All values below are estimates from a machine-learned model of what the named method would give, not calculations or measurements. Some random noise has been added.

Note that the estimated HSE06 binding energy (energy released when two neutral defects form a neutral pair) for the first-neighbour pair formed by a single Sn atom replacing Ge and an extra Al atom between lattice sites in SiGe is 0.2 eV.
Modelling Ge with the C interstitial sitting right next to substitutional Br on the Ge site with estimated HSE06, one finds that the neutral complex binding energy is 1.8 eV.
Applied to Ge (Fd-3m) containing the Mo interstitial attached to a cluster of two Zn substituted next to a vacancy (remark: all defects neutral), estimated HSE06 gives the incremental interstitial binding energy as 2.1 eV.
Applied to substitutional C with the Sb-on-Si substitution as its nearest neighbour in silicon, estimated HSE06 gives the neutral complex binding energy as 0.10 eV.
Property: binding energy of the added interstitial; system: the Sc_i defect held at the dopant-decorated vacancy Al2V in Si (Fd-3m) (remark: all defects neutral); estimated HSE06 value: 2.10 eV.
System: the vacancy-dopant cluster In4V in Ge (Fd-3m) after capturing an interstitial Pt atom (remark: all defects neutral); functional: estimated HSE06; interstitial-to-cluster binding energy: about 1.52 eV.
